Learned estimates of DFT results for materials that may not exist (not calculations):

ML-DD-RSH-CAM run on GeIrSe (P21), N on Se's site (remark: further charges may be stable) finished: ε(0/−) − E_v = 0.34 eV
ML-DD-RSH-CAM run on NaCuSnTe2 (#62), missing Cu atom (remark: further charges may be stable) finished: ε(0/−) − E_v = 0.00 eV
ML-r2SCAN+rVV10 with HSE06 band edges run on SrLaAgSe2S (#63), Na at the Sr position (remark: further charges may be stable) finished: ε(0/−) − E_v = 0.20 eV
ML-r2SCAN with HSE06 band edges run on CuNbS3 (Pnma), V on Nb's site (remark: further charges may be stable) finished: ε(0/−) − E_v = 0.58 eV